compound, symmetry, theory, surface energy σ [J/m2]
Hg6 Mo1 P13 Te1(011̄2) surface, P3̄, ML-r2SCAN+rVV10, 0.49